{"formula": "Zr39Cu29B32 metallic glass (at.%)", "xc": "ML-DFT (r2SCAN)", "remark": "a learned potential made the glass", "volumetric mass density [g cm⁻³]": 6.72}
{"formula": "Fe60Ni26Al14 metallic glass (at.%)", "xc": "ML-DFT (r2SCAN)", "remark": "a learned potential made the glass", "volumetric mass density [g cm⁻³]": 7.30}
{"formula": "a-SnO2–GeO2 (73 mol% SnO2, 27 mol% GeO2)", "xc": "ML-r2SCAN+rVV10", "remark": "a learned potential made the glass", "volumetric mass density [g cm⁻³]": 5.97}
{"formula": "a-SiO2–P2O5–Al2O3 (84.4 mol% SiO2, 11 mol% P2O5, 4.6 mol% Al2O3)", "xc": "ML-r2SCAN+rVV10", "remark": "a learned potential made the glass", "volumetric mass density [g cm⁻³]": 2.28}
{"formula": "a-Si0.65Ba0.35O0.97N0.46", "xc": "ML-r2SCAN+rVV10", "remark": "a learned potential made the glass", "volumetric mass density [g cm⁻³]": 3.93}
{"formula": "a-HfO2–SiO2–La2O3 (64.5 mol% HfO2, 26.2 mol% SiO2, 9.3 mol% La2O3)", "xc": "ML-r2SCAN+rVV10", "remark": "a learned potential made the glass", "volumetric mass density [g cm⁻³]": 7.18}
{"formula": "amorphous Si91B9 oxynitride with 18% N", "xc": "ML-r2SCAN+rVV10", "remark": "a learned potential made the glass", "volumetric mass density [g cm⁻³]": 2.32}
{"formula": "a-TiO2–SiO2–Ta2O5 (63.2 mol% TiO2, 31.6 mol% SiO2, 5.3 mol% Ta2O5)", "xc": "ML-r2SCAN+rVV10", "remark": "a learned potential made the glass", "volumetric mass density [g cm⁻³]": 3.76}
{"formula": "amorphous Al63Hf37 oxynitride with 58% N", "xc": "ML-r2SCAN+rVV10", "remark": "a learned potential made the glass", "volumetric mass density [g cm⁻³]": 6.19}
{"formula": "a-Pb29Sb34Te23Se14 (at.%)", "xc": "ML-r2SCAN+rVV10", "remark": "a learned potential made the glass", "volumetric mass density [g cm⁻³]": 6.66}
{"formula": "a-Bi2O3–Ga2O3–TiO2 (67 mol% Bi2O3, 11.6 mol% Ga2O3, 21.4 mol% TiO2)", "xc": "ML-r2SCAN+rVV10", "remark": "a learned potential made the glass", "volumetric mass density [g cm⁻³]": 7.73}
{"formula": "Fe49Ta23Mo14P14 metallic glass (at.%)", "xc": "ML-DFT (r2SCAN)", "remark": "a learned potential made the glass", "volumetric mass density [g cm⁻³]": 10.56}
{"formula": "a-P16Te84 (at.%)", "xc": "ML-r2SCAN+rVV10", "remark": "a learned potential made the glass", "volumetric mass density [g cm⁻³]": 5.41}
{"formula": "Ni58Cu35P7 metallic glass (at.%)", "xc": "ML-DFT (r2SCAN)", "remark": "a learned potential made the glass", "volumetric mass density [g cm⁻³]": 8.76}
{"formula": "a-GeO2–Nb2O5 (90.7 mol% GeO2, 9.3 mol% Nb2O5)", "xc": "ML-r2SCAN+rVV10", "remark": "a learned potential made the glass", "volumetric mass density [g cm⁻³]": 3.69}
{"formula": "a-Al2O3–ZrO2–HfO2–Ta2O5 (28 mol% Al2O3, 29.4 mol% ZrO2, 30.8 mol% HfO2, 11.9 mol% Ta2O5)", "xc": "ML-r2SCAN+rVV10", "remark": "a learned potential made the glass", "volumetric mass density [g cm⁻³]": 6.28}
{"formula": "a-Al57Ge14S29 (at.%)", "xc": "ML-r2SCAN+rVV10", "remark": "a learned potential made the glass", "volumetric mass density [g cm⁻³]": 3.03}
{"formula": "a-HfO2–Al2O3–SiO2 (53.4 mol% HfO2, 24.2 mol% Al2O3, 22.4 mol% SiO2)", "xc": "ML-r2SCAN+rVV10", "remark": "a learned potential made the glass", "volumetric mass density [g cm⁻³]": 6.04}
{"formula": "a-Ag29Te71 (at.%)", "xc": "ML-r2SCAN+rVV10", "remark": "a learned potential made the glass", "volumetric mass density [g cm⁻³]": 6.84}
{"formula": "a-Al30Sn6As22Te42 (at.%)", "xc": "ML-r2SCAN+rVV10", "remark": "a learned potential made the glass", "volumetric mass density [g cm⁻³]": 4.86}
{"formula": "a-Hf0.66La0.34O1.22N0.41", "xc": "ML-r2SCAN+rVV10", "remark": "a learned potential made the glass", "volumetric mass density [g cm⁻³]": 8.39}
{"formula": "amorphous Zr66La27Mg7 oxide", "xc": "ML-r2SCAN+rVV10", "remark": "a learned potential made the glass", "volumetric mass density [g cm⁻³]": 5.61}
{"formula": "amorphous W46Sn32Ga22 oxide", "xc": "ML-r2SCAN+rVV10", "remark": "a learned potential made the glass", "volumetric mass density [g cm⁻³]": 5.83}
{"formula": "a-In2O3–Ga2O3–ZnO (36.1 mol% In2O3, 27.9 mol% Ga2O3, 36.1 mol% ZnO)", "xc": "ML-r2SCAN+rVV10", "remark": "a learned potential made the glass", "volumetric mass density [g cm⁻³]": 6.11}